Approximate values from a learned model for known or invented materials

With ML-r2SCAN meta-GGA, we obtain for amorphous Ta2O5–TiO2–Al2O3 (31.1 mol% Ta2O5, 51.9 mol% TiO2, 17 mol% Al2O3) (remark: a learned potential made the glass) a DC dielectric constant of 18.2.
With ML-r2SCAN meta-GGA, we obtain for amorphous HfO2-SiO2-ZrO2 (molar ratio 59:27:14) (remark: a learned potential made the glass) a DC dielectric constant of 14.2.
With ML-r2SCAN meta-GGA, we obtain for amorphous Si83Al15N2 oxide (remark: a learned potential made the glass) a DC dielectric constant of 4.16.
Calculations on amorphous In2O3–MgO–ZnO–Ga2O3 (19.9 mol% In2O3, 38.5 mol% MgO, 33.3 mol% ZnO, 8.3 mol% Ga2O3) with ML-r2SCAN meta-GGA (remark: a learned potential made the glass) yield a DC dielectric constant of 12.9.